Properties predicted by machine learning for materials that may not exist:

* Y2Zn2Se5 in P42/nmc: ML-r²SCAN+rVV10 directionally averaged lattice thermal conductivity κl at room temperature for a monoisotopic composition (Peierls–Boltzmann equation, r2SCAN) 2.9 W/m·K
* Cd2Y2Al4Se11 in Cm: ML-r2SCAN meta-GGA directionally averaged lattice thermal conductivity κl at room temperature for a monoisotopic composition (Peierls–Boltzmann equation, r2SCAN) 1.1 W/m·K
* Be2Al6Zn4O15 in C2, temperature: 300: ML-r2SCAN meta-GGA directionally averaged lattice thermal conductivity κl at room temperature for a monoisotopic composition (Peierls–Boltzmann equation, r2SCAN) 21 W/m·K
* K3Ag2InS4 in Pna21: ML-r²SCAN+rVV10 directionally averaged lattice thermal conductivity κl at room temperature for a monoisotopic composition (Peierls–Boltzmann equation, r2SCAN) 0.4 W/m·K
* ZnCd2Ge3O9 in R-3: ML-r²SCAN+rVV10 directionally averaged lattice thermal conductivity κl at room temperature for a monoisotopic composition (Peierls–Boltzmann equation, r2SCAN) 5 W/m·K
* Mn3Si4AgO8 in Cm, temperature: 300: ML-r2SCAN meta-GGA directionally averaged lattice thermal conductivity κl at room temperature for a monoisotopic composition (Peierls–Boltzmann equation, r2SCAN) 2.4 W/m·K
* Li2BaGeTe4 in I-42m: ML-r2SCAN meta-GGA directionally averaged lattice thermal conductivity κl at room temperature for a monoisotopic composition (Peierls–Boltzmann equation, r2SCAN) 1.7 W/m·K
* RbCr3S5 in C2/m, temperature: 300: ML-r²SCAN+rVV10 directionally averaged lattice thermal conductivity κl at room temperature for a monoisotopic composition (Peierls–Boltzmann equation, r2SCAN) 7 W/m·K
* CaHfN2 in I41/amd, for T = 300 K: ML-r2SCAN meta-GGA lattice thermal conductivity without isotope scattering 9 W/m·K
* NdScCl3 in C2/m: ML-r²SCAN+rVV10 directionally averaged lattice thermal conductivity κl at room temperature for a monoisotopic composition (Peierls–Boltzmann equation, r2SCAN) 4 W/m·K
* TlNa2AuO2 in Pnnm, at 300 K: ML-r2SCAN meta-GGA lattice thermal conductivity without isotope scattering 1.5 W/m·K
* LiIn4AlS8 in F-43m: ML-r²SCAN+D4 directionally averaged lattice thermal conductivity κl at room temperature for a monoisotopic composition (Peierls–Boltzmann equation, r2SCAN) 5 W/m·K
* NiSe2O5 in Pbcn, for T = 300 K: ML-r²SCAN+U lattice thermal conductivity without isotope scattering 3 W/m·K
* Ba4LiTiSbN6 in P-1: ML-r²SCAN+rVV10 directionally averaged lattice thermal conductivity κl at room temperature for a monoisotopic composition (Peierls–Boltzmann equation, r2SCAN) 1.8 W/m·K
* Ta2O5 in I-43m, for T = 300 K: ML-r²SCAN+rVV10 lattice thermal conductivity without isotope scattering 4 W/m·K
* Cu2ZrSe3 in C2/m: ML-r2SCAN meta-GGA directionally averaged lattice thermal conductivity κl at room temperature for a monoisotopic composition (Peierls–Boltzmann equation, r2SCAN) 1.5 W/m·K
* KBaCuWO7 in Imma, temperature: 300: ML-r2SCAN meta-GGA directionally averaged lattice thermal conductivity κl at room temperature for a monoisotopic composition (Peierls–Boltzmann equation, r2SCAN) 2.1 W/m·K
* Se2Na in C2, temperature: 300: ML-r²SCAN+rVV10 directionally averaged lattice thermal conductivity κl at room temperature for a monoisotopic composition (Peierls–Boltzmann equation, r2SCAN) 0.7 W/m·K
* La3PdAl5O14 in Cc, for T = 300 K: ML-r2SCAN meta-GGA lattice thermal conductivity without isotope scattering 2.1 W/m·K
* kutnohorite CaMn(CO3)2, for T = 300 K: ML-r²SCAN+U lattice thermal conductivity without isotope scattering 4 W/m·K
* HfSn7O16 in Immm: ML-r2SCAN meta-GGA directionally averaged lattice thermal conductivity κl at room temperature for a monoisotopic composition (Peierls–Boltzmann equation, r2SCAN) 29 W/m·K
* Sr2ZnO2Se in R3m, for T = 300 K: ML-r2SCAN meta-GGA lattice thermal conductivity without isotope scattering 5 W/m·K
* Sr3SeTe2 in P-3m1, for T = 300 K: ML-r2SCAN meta-GGA lattice thermal conductivity without isotope scattering 7 W/m·K
* Ba2Mn2O5 in Pbam, for T = 300 K: ML-r²SCAN+U lattice thermal conductivity without isotope scattering 6 W/m·K